Machine-learning estimates, not calculations

ML-estimated r2SCAN+rVV10 predicts that W(110) on Mo2N(100) (anti-anatase structure) (remark: this method has passed no lab check, and failed one on pairs that react) has an ideal work of separation (W_sep) of 4.47 J/m^2.

ML-estimated r2SCAN+rVV10 predicts that C (110) (Fd-3m) with an Ir3Ge7 (110) (Im-3m) overlayer (remark: this method failed a lab check: work of separation) has a separation work of 3.17 J/m^2.

ML-estimated r2SCAN+rVV10 predicts that Pnma SrZnO2(101) on I-42d MgSiAs2(110) has a separation work of 1.03 J/m^2.

ML-estimated r2SCAN+rVV10 predicts that P213 PdGa(110) on I4/mcm Mo5Si3(110) has a separation work of 3.61 J/m^2.

ML-estimated r2SCAN+rVV10 predicts that P21/c Pt5Se4(001) on Pm-3m TiTc(100) has a separation work of 2.88 J/m^2.

ML-estimated r2SCAN+rVV10 predicts that CdP2 (100) (Pna21) with an IrO2 (100) (P42/mnm) overlayer (remark: this method failed a lab check: work of separation) has a separation work of 1.59 J/m^2.

ML-estimated r2SCAN+rVV10 gives P6/mmm ThNi2(10-10) on I4/mcm Cr5B3(101) a separation work of 4.95 J/m^2.

ML-estimated r2SCAN+rVV10 predicts that Fd-3m C(100) on Fd-3m Gd2Ti2O7(100) has a separation work of 1.49 J/m^2.

ML-estimated r2SCAN+rVV10 predicts that AuI (001) (P42/ncm) with a Sc2O3 (100) (Ia-3) overlayer has a separation work of 0.55 J/m^2.

ML-estimated r2SCAN+rVV10 predicts that FeNi (101) (P4/mmm) with a PtSb (10-10) (P63/mmc) overlayer has a separation work of 2.33 J/m^2.

ML-estimated r2SCAN+rVV10 gives MgO (100) (Fm-3m) with a Ni3Si (110) (Pm-3m) overlayer (remark: this method failed a lab check: work of separation) a separation work of 1.57 J/m^2.

ML-estimated r2SCAN+rVV10 gives MnIr (110) (P4/mmm) with a NbAs (103) (I41md) overlayer a separation work of 3.21 J/m^2.

ML-estimated r2SCAN+rVV10 predicts that R-3m KSmS2(0001) on P-3m1 MgCl2(0001) has a separation work of 0.17 J/m^2.

ML-estimated r2SCAN+rVV10 predicts that InGaZnO4 (11-20) (R3m) with a SrSn (010) (Cmcm) overlayer (remark: this method failed a lab check: work of separation) has a separation work of 1.29 J/m^2.

ML-estimated r2SCAN+rVV10 gives Cr (100) (Im-3m) with a ScSb (100) (Fm-3m) overlayer a separation work of 2.53 J/m^2.

ML-estimated r2SCAN+rVV10 gives CuInS2 (110) (I-42d) with a ZrGe2 (021) (Cmcm) overlayer (remark: this method failed a lab check: work of separation) a separation work of 0.89 J/m^2.

ML-estimated r2SCAN+rVV10 gives Cmcm TiSi2(001) on I4/m Ta4N5(001) a separation work of 2.05 J/m^2.

ML-estimated r2SCAN+rVV10 gives Ru2Si (010) (Pnma) with a LaCuO3 (11-20) (R-3c) overlayer a separation work of 3.27 J/m^2.

ML-estimated r2SCAN+rVV10 predicts that TiTe2 (0001) (P-3m1) with a V2AlC (10-10) (P63/mmc) overlayer has a separation work of 0.76 J/m^2.

ML-estimated r2SCAN+rVV10 gives Mg2Si (111) (Fm-3m) with an YMg (110) (Pm-3m) overlayer (remark: this method failed a lab check: work of separation) a separation work of 1.34 J/m^2.

ML-estimated r2SCAN+rVV10 predicts that TiC (100) (Fm-3m) with a MgPd (100) (Pm-3m) overlayer has a separation work of 3.1 J/m^2.

ML-estimated r2SCAN+rVV10 gives InN (10-10) (P63mc) with a CoS2 (100) (Pa-3) overlayer (remark: this method failed a lab check: work of separation) a separation work of 1.17 J/m^2.

ML-estimated r2SCAN+rVV10 gives Nb5B6 (010) (Cmmm) with a LaRh (010) (Cmcm) overlayer a separation work of 2.76 J/m^2.

ML-estimated r2SCAN+rVV10 gives Fm-3m YP(100) on Pm-3m BaSnO3(110) (remark: this method failed a lab check: work of separation) a separation work of 1.38 J/m^2.